Machine-learning estimates, not calculations

Compound & Method & Remark & Result \\
\hline
cubic ZnS(110)/monoclinic ZrS3(001) interface & estimated r2SCAN+rVV10 & - & ideal work of separation (W_sep) 0.29 J/m^2 \\
tetragonal Pd4Se(100)/orthorhombic PdSi(011) interface & estimated r2SCAN+rVV10 & - & ideal work of separation (W_sep) 3.75 J/m^2 \\
cubic MgAu(111)/cubic Pd(111) interface & estimated r2SCAN+rVV10 & - & ideal work of separation (W_sep) 3.09 J/m^2 \\
Mo(110)/PdCoO2(01−12) & estimated r2SCAN+rVV10 & this method has passed no lab check, and failed one on pairs that react & separation work 3.61 J/m^2 \\
orthorhombic Cu3AsS4(010)/trigonal Li2ZrF6(10-11) interface & estimated r2SCAN+rVV10 & - & ideal work of separation (W_sep) 0.29 J/m^2 \\
W(110)/ZrSi2(001) & estimated r2SCAN+rVV10 & this method has passed no lab check, and failed one on pairs that react & separation work 4.13 J/m^2 \\
I4/m Hf5Te4(100) on I4/mmm MoSi2(101) & estimated r2SCAN+rVV10 & - & ideal work of separation (W_sep) 1.44 J/m^2 \\
R-3m Bi3Se4(0001) on P63/mmc PtSb(10-10) & estimated r2SCAN+rVV10 & - & ideal work of separation (W_sep) 0.28 J/m^2 \\
Fm-3m La(111) on P63/mmc LiNbO2(0001) & estimated r2SCAN+rVV10 & this method failed a lab check: work of separation & ideal work of separation (W_sep) 0.83 J/m^2 \\
Ag(001)/layered boron nitride-structured BN(0001) & estimated r2SCAN+rVV10 & this method failed its lab check & separation work 0.4 J/m^2 \\
rhombohedral CuInO2(01-12)/orthorhombic BeO2H2(001) interface & estimated r2SCAN+rVV10 & - & ideal work of separation (W_sep) 0.82 J/m^2 \\
orthorhombic MgGeN2(010)/trigonal GeO2(10-10) interface & estimated r2SCAN+rVV10 & - & ideal work of separation (W_sep) 2.92 J/m^2 \\
tetragonal TiAl3(101)/trigonal SiO2(01-11) interface & estimated r2SCAN+rVV10 & this method failed a lab check: work of separation & ideal work of separation (W_sep) 2.08 J/m^2 \\
Fm-3m Th(111) on Cmm2 V2MoO8(010) & estimated r2SCAN+rVV10 & this method failed a lab check: work of separation & ideal work of separation (W_sep) 4.2 J/m^2 \\
Pm-3m SrMg(100) on P63/mcm Ti5Si3(10-10) & estimated r2SCAN+rVV10 & - & ideal work of separation (W_sep) 2.26 J/m^2 \\
cubic MgAu(110)/rhombohedral KHoS2(10-14) interface & estimated r2SCAN+rVV10 & this method failed a lab check: work of separation & ideal work of separation (W_sep) 0.82 J/m^2 \\